Machine-learning estimates for possibly hypothetical materials (not first-principles results).

the TiNi4Ir2O11(001) surface (space group P2_1/c, No. 14) was studied in ML-RPBE, where its E_ads of OH (RPBE) equals 0.46 eV. amorphous Ti47Si44Mo9 oxide was studied in ML-r2SCAN+rVV10 (remark: a learned potential made the glass), where its E equals 72 GPa. Within ML-DFT (r2SCAN), the ScGa3/AlGaAs2(110) contact is found to have an interface energy of 0.52 J m-2. A chromium dopant on a niobium site (Cr_Nb) in Au3NbTe4 (space group P-43m, No. 215) was studied in ML-hybrid DFT (HSE06) (remark: further charges may be stable), where its E(0/−) - E_VBM equals 0.26 eV.